Estimates, from a fitted model

For each compound: ML-estimated static relative permittivity; ML-estimated atomic volume [Å³]
SrIn2B2S7: 12 21.5
CaLi2P2O7: 7.3 11.82